Estimates, from a fitted model

"Hf3 Pb1","ML-estimated enthalpy of formation","-0.29 eV/atom"
"Cu1 H2","ML-estimated enthalpy of formation","0.02 eV/atom"
"CsAuCl4","ML-estimated enthalpy of formation","-1.11 eV/atom"
"Cl3 In1","ML-estimated enthalpy of formation","-1.40 eV/atom"
"EuBr3","ML-estimated enthalpy of formation","-2.07 eV/atom"
"Y2.87Hf0.13Fe5O12","ML-estimated enthalpy of formation","-2.63 eV/atom"
"K2 S2 Sr1","ML-estimated enthalpy of formation","-1.77 eV/atom"
"B1 Mo1 Nd3 O9","ML-estimated enthalpy of formation","-3.16 eV/atom"
"Cl2 Cu1 O6","ML-estimated enthalpy of formation","-0.35 eV/atom"
"Co6 Ge11 Yb3 Zr3","ML-estimated enthalpy of formation","-0.61 eV/atom"